Machine-learning estimates, not calculations

Task: estimate the ML-r²SCAN+rVV10 result for Ta2B(001) grown on CsCl(100) (remark: this method failed a lab check: work of separation).
Answer: W_sep 0.88 J/m2

Q: What does ML-r²SCAN+rVV10 give for P63/mmc MgMoN2(10-12) on P4mm BaTiO3(110)?
A: The W_sep is 1.61 J/m2.

Q: What does ML-r²SCAN+rVV10 give for NiSb2(010) grown on Ga2Se3(010) (remark: this method failed a lab check: work of separation)?
A: The W_sep is 0.94 J/m2.

Q: What does ML-r²SCAN+rVV10 give for the Re(0001)/SnO(001) (litharge structure) interface (remark: this method failed a lab check: a work of adhesion's change between two substrates)?
A: The W_sep is 1.62 J/m2.

Q: What does ML-r²SCAN+rVV10 give for rock-salt NbN(100) grown on β-Co(111)?
A: The W_sep is 2.79 J/m2.

Task: estimate the ML-r²SCAN+rVV10 result for Cu15Si4(110) grown on ThTe(110).
Answer: W_sep 2.18 J/m2

Q: What does ML-r²SCAN+rVV10 give for YH2(111) grown on CsH(100) (remark: this method failed a lab check: work of separation)?
A: The W_sep is 0.5 J/m2.

Task: estimate the ML-r²SCAN+rVV10 result for LaMg2(100) grown on LiPd(10-10).
Answer: W_sep 2.78 J/m2

Task: estimate the ML-r²SCAN+rVV10 result for Fd-3m Bi2Ru2O7(111) on P21/c Co2Al9(101).
Answer: W_sep 3.19 J/m2

Q: What does ML-r²SCAN+rVV10 give for R-3m RbErS2(10-11) on Fd-3m Ge(100)?
A: The W_sep is 0.77 J/m2.

Task: estimate the ML-r²SCAN+rVV10 result for NbRh3(100) grown on Pt2Si(112).
Answer: W_sep 4.37 J/m2

Q: What does ML-r²SCAN+rVV10 give for CuAl(001) grown on hexagonal YSi2(10-10)?
A: The W_sep is 3.06 J/m2.